Formula, Space group, System, Functional, Lattice thermal conductivity at a grain size of 100 nm [W/m-K]
KNiIS₆, P312, calculated at 300 K, ML-DFT-r2SCAN, 1.59
Ba₃DyMg₂Fe₈Co₄O₂₁, P6₃/m, calculated at 300 K, ML-r2SCAN+U, 2.56
SrSnS3, Pnma, at 300 K, ML-r2SCAN+rVV10, 1.89
ZnIn4As4Te, I-4, at 300 K, ML-r2SCAN+rVV10, 3.92
BaSc₂Tl₂Se₅, P321, calculated at 300 K, ML-DFT-r2SCAN, 0.54
CrP₄O₁₁, P2₁/c, calculated at 300 K, ML-r2SCAN+U, 1.16
Ba₂SrMg₃V₆O₂₁, Cm, calculated at 300 K, ML-DFT-r2SCAN, 1.47
NaB₁₂H₁₂, P4/nmm, calculated at 300 K, ML-DFT-r2SCAN, 1.00
CuAlGaSe₃, Cm, calculated at 300 K, ML-DFT-r2SCAN, 3.21
LuSF, Pnma, calculated at 300 K, ML-DFT-r2SCAN, 3.22
Y₃O₄Br, Cmcm, calculated at 300 K, ML-DFT-r2SCAN, 4.7
magnesium bromide, Pnnm, calculated at 300 K, ML-r2SCAN+rVV10, 2.16
K₂Zr₃OF₁₂, R3̄m, calculated at 300 K, ML-DFT-r2SCAN, 1.37
ordered Mg₀.₈Cd₀.₂Se, C2/c, calculated at 300 K, ML-DFT-r2SCAN, 1.82
Sc₂O₂Se, P3̄m1, calculated at 300 K, ML-DFT-r2SCAN, 8.4
neodymium disilicate, Pnma, calculated at 300 K, ML-DFT-r2SCAN, 2.32